Surrogate-model predictions

When β-DyH2(110) covered by orthorhombic FeAl6(100) is calculated with estimated r2SCAN+rVV10, the work of interfacial separation is 1.69 J/m^2.
We ran estimated r2SCAN+rVV10 on cubic ZnTe(110) covered by hexagonal Zr(10-10) (remark: this method failed a lab check: work of separation) and found that its work of interfacial separation is 2.09 J/m^2.